Estimates for ideal, clean interfaces

| Compound | Method | Remark | Result |
|---|---|---|---|
| YIr2(110) on RuO2(101) | ML-r2SCAN+rVV10 | - | work of separation (WoS) 3.3 J m-2 |
| TlI(010) on Mg2Sn(110) | ML-r2SCAN+rVV10 | - | work of separation (WoS) 0.6 J m-2 |
| RuSi(100) on NaI(100) | ML-r2SCAN+rVV10 | - | work of separation (WoS) 1 J m-2 |
| YAg(100) on Al(111) | ML-r2SCAN+rVV10 | - | work of separation (WoS) 2.5 J m-2 |
| Hf(10-11) on Co2MnSi(110) | ML-r2SCAN+rVV10 | - | work of separation (WoS) 4.3 J m-2 |
| Pm-3n W(100) on Fm-3m KBr(110) | ML-r2SCAN+rVV10 | this method failed a lab check: work of separation | work of separation (WoS) 0.6 J m-2 |
| monoclinic MoO2(010) on CaPdF6(11-20) | ML-r2SCAN+rVV10 | this method failed a lab check: work of separation | work of separation (WoS) 1.2 J m-2 |
| Pt(111) on V3B2(100) | ML-r2SCAN+rVV10 | - | work of separation (WoS) 5.8 J m-2 |
| Pnma Cr3C2(001) on R-3m HgIn(01-12) | ML-r2SCAN+rVV10 | - | work of separation (WoS) 2.5 J m-2 |
| bcc W(110) on Sm2O2S(0001) | ML-r2SCAN+rVV10 | this method failed a lab check: work of separation | work of separation (WoS) 2.1 J m-2 |
| Cr(110) deposited on MgAl2O4(001) (spinel type) | ML-r2SCAN+rVV10 | this method failed a lab check: a work of adhesion's change between two substrates | interfacial cleavage energy 1.3 J m-2 |
| V3B4(110) on Mo3B2(100) | ML-r2SCAN+rVV10 | - | work of separation (WoS) 4.8 J m-2 |
| V2B3(010) on Pd3B(110) | ML-r2SCAN+rVV10 | - | work of separation (WoS) 4 J m-2 |
| Fd-3m C(110) on R3m KNO3(11-20) | ML-r2SCAN+rVV10 | - | work of separation (WoS) 1.2 J m-2 |
| TaB2(0001) on NbAu2(11-20) | ML-r2SCAN+rVV10 | - | work of separation (WoS) 4.8 J m-2 |
| CrB(111) on Pr2O2Se(01-11) | ML-r2SCAN+rVV10 | this method failed a lab check: work of separation | work of separation (WoS) 1.7 J m-2 |